crystal; symmetry; system; theory; remark; result
Sr2BiAs3F16; Pmm2; at 300 K; ML-r2SCAN; -; lattice thermal conductivity without isotope scattering 0.7 W/(m K)
Ca3Hf2Al2NiO12; P1, #1; -; ML-HSE06; -; estimated energy band gap 2.4 eV
Mo3Ga; Pm-3n, #223; (100) facet; ML-r2SCAN; -; E_surf 2.8 J/m^2
Cd2Pt3O8; R-3m, #166; neutral O-site vacancy, O-rich limit; ML-r2SCAN; -; formation energy 2.4 eV
Co-Hf-C glass (18 at.% Hf and 4 at.% C, balance Co); -; -; ML-r2SCAN; a learned potential made the glass; density (d) 10.5 g/cm^3
FrPaO3; Fd-3m, #227; -; ML-r2SCAN; -; mean linear CTE at 300 K 7 ×10⁻⁶ K⁻¹
UAlGe5; P4/mmm, #123; (104) facet; ML-RPBE; -; RPBE adsorption energy of N -0.4 eV
junction between β-Ga2O3 and β-(Al0.75Ga0.25)2O3 on a (001) β-Al1.25In0.25Ga0.5O3 substrate; -; -; an ML model of a dielectric-dependent hybrid + SOC; this method failed a lab check; valence band lineup (first layer measured from the second layer) 0.3 eV
amorphous Ge-Te-Ga-Sb (29 at.% Te, 21 at.% Ga and 10 at.% Sb, balance Ge); -; -; ML-r²SCAN+rVV10; a learned potential made the glass; Young's modulus E 48 GPa
film of Fm-3m GeTe (100) on Fm-3m TiN (100); -; -; ML-r²SCAN+rVV10; this method failed a lab check; interfacial work of separation 0.8 J/m^2
P (elemental phosphorus); Cmce, #64; dilute Al impurity; ML-r²SCAN+rVV10; -; solution energy E_sol (elemental solute reference) 0.4 eV
LuNbO4; I41/a; Lu on Nb's site; ML-HSE06; further charges may be stable; (+1/0) donor level above the valence band 0.9 eV
AgMg (110) in contact with TaN (10−11) (ε-TaN structure); -; -; ML-r²SCAN+rVV10; this method failed a lab check; interfacial work of separation 2.1 J/m^2
NbRh; Amm2, #38; -; ML-r2SCAN; -; shear modulus G 68 GPa
amorphous tungsten niobium silicon germanium oxide (Nb/(W+Nb+Si+Ge) = 0.31, Si/(W+Nb+Si+Ge) = 0.14, Ge/(W+Nb+Si+Ge) = 0.14); -; -; ML-r²SCAN with HSE06's shift; "a learned potential made the glass; this method failed a lab check"; estimated Tauc-plot optical bandgap 4.2 eV
amorphous Sn63Zr28Sb9 oxide; -; -; ML-r2SCAN; a learned potential made the glass; static dielectric constant 16
amorphous W30B36P34; -; -; ML-r2SCAN; "a learned potential made the glass; the modulus is about 15% above a fully relaxed glass's"; Young's modulus E 189 GPa
amorphous H29C25B20N26 at 2.820 g/cm³; -; -; ML-r²SCAN+rVV10; a learned potential made the glass; Young's modulus E 450 GPa
CaNbO4; I41md; (103) surface; ML-r2SCAN; -; r2SCAN-calculated adsorption energy E_ads for HCOO -1.2 eV
RhTiSbO6; Pc; -; ML-r2SCAN; -; directionally averaged lattice thermal conductivity κl at 300 K for a monoisotopic composition (Peierls–Boltzmann equation, r2SCAN) 18 W/(m K)
LiBaAgSiS4; I-4, #82; (100) facet; ML-r²SCAN+rVV10; -; ionization energy 5.7 eV
C2/m Ni3Sn4 (001)/P4/nmm LaOF (101); -; -; ML-r²SCAN+rVV10 with HSE06 band edges; this method failed a lab check; n-type SBH 3.0 eV
Hf2Ge3Si; Pmma; (112) surface; ML-PBEsol; -; vacuum work function 4.4 eV
face-centered cubic elemental rhodium; -; dilute Si impurity; ML-r2SCAN; -; solution energy E_sol (elemental solute reference) -1.6 eV
Rb2TlCu3Pd3F15; I4/mmm; -; ML-r2SCAN; -; estimated energy band gap 0.0 eV
amorphous La39Pt39Zr22 oxynitride with 11% N; -; -; ML-r²SCAN+rVV10; a learned potential made the glass; density (d) 7.1 g/cm^3
amorphous Y85La15 oxide; -; -; ML-r²SCAN+rVV10; a learned potential made the glass; density (d) 5.3 g/cm^3
YNi3Si; P4mm; (110) surface; ML-r²SCAN+rVV10; -; E_surf 2.1 J/m^2
amorphous Hf-Ge-O (cation ratio Hf:Ge = 59:41); -; -; ML-r²SCAN with HSE06's shift; "a learned potential made the glass; this method failed a lab check"; estimated Tauc-plot optical bandgap 5.2 eV
junction between LaAl0.75Sc0.25O3 and KTa0.25Nb0.75O3 on a (001) LaGaO3 substrate; -; -; an ML model of a dielectric-dependent hybrid + SOC; this method failed a lab check; valence band lineup (first layer measured from the second layer) 0.0 eV
junction between SrSnO3 and AgTaO3 on a (001) KNbO3 substrate; -; -; an ML model of a dielectric-dependent hybrid + SOC; this method failed a lab check; valence band lineup (first layer measured from the second layer) -1.2 eV
amorphous Te-Al-Se (10 at.% Al and 5 at.% Se, balance Te); -; -; ML-r²SCAN with HSE06's shift; "a learned potential made the glass; this method failed a lab check"; estimated Tauc-plot optical bandgap 0.6 eV